Rough figures, taken from calculations and perturbed at random

{"formula": "diamond cubic Si", "case": "Ge on the Si site next to a F interstitial", "xc": "approximate HSE06", "+1/-1 level below the conduction band minimum [eV]": 0.46}
{"formula": "cubic Y2O3", "sg": "Ia-3", "case": "one Zr atom in place of a host Y atom with a single Si atom replacing Y as its nearest neighbour", "xc": "approximate HSE06", "+2/0 thermodynamic level below the CBM [eV]": 1.45}
{"formula": "bulk 2H-MoS2", "case": "Cl_S-P_S complex", "xc": "approximate HSE06", "energy of the 0/-1 transition below the conduction band bottom [eV]": -0.3}
{"formula": "diamond", "case": "single S atom replacing C as a nearest neighbour of a single Ge atom replacing C", "xc": "approximate HSE06", "E_C − ε(+2/+1) [eV]": 3.27}